Machine-learning estimates, not calculations

compound  method  remark  work of separation [J/m²]
Bi(0001)/Ni2Ge(101) junction  ML-predicted r2SCAN+rVV10  -  1.14
Pt2B(0001)/BiO2(100) junction  ML-predicted r2SCAN+rVV10  this method failed a lab check: work of separation  0.92
Pd3Sn(110)/Ca(110) junction  ML-predicted r2SCAN+rVV10  -  3.32
ZrTe2(0001)/GeF2(101) junction  ML-predicted r2SCAN+rVV10  this method failed a lab check: work of separation  0.19